Estimates, from a fitted model

Columns: ML-estimated energy gap [electronvolts]; ML-estimated bulk modulus [gigapascals]; ML-estimated highest zone-centre phonon frequency [cm⁻¹]; ML-estimated thermal conductivity [W/(m K)]; ML-estimated Debye temperature [K]
Sr2V0.24Fe0.76O4: 1.31 110 708 2.07 421
K3SiSe3: 3.08 19 432 0.96 188
LaDy3S6: 2.32 78 336 1.49 284
silver indium selenide (Ag1.07In0.9Se1.93) (I-42d): 1.17 44 217 0.99 165
barium strontium palladium oxide (Ba1.9Sr0.1PdO3): 1.27 100 549 1.98 328
tin lead sulfide (SnPb2S4): 1.21 30 312 0.79 187
Mn0.9Cd0.1F2: 7.90 90 489 3.47 382
Si2Rh1.4Ru2.1S2: 0.88 170 497 6.3 377
As1.2P0.8PbO6: 4.48 80 1069 2.07 346
titanium tungsten selenide (TiW2Se8) (Pnma): 0.77 24 367 1.32 167
Mg1.9Zn0.1PN3: 5.02 160 1055 8.8 787
Na2Ti(IO3)6: 3.41 33 852 1.03 266
K3NdAs2 (P-3m1): 0.98 24 198 1.20 200
KGd0.94Bi0.06Se2: 2.70 38 184 1.67 217
Na2In3CuSe6: 1.66 33 239 1.03 190
Rb6Zn(SbO5)2: 3.63 45 716 0.99 248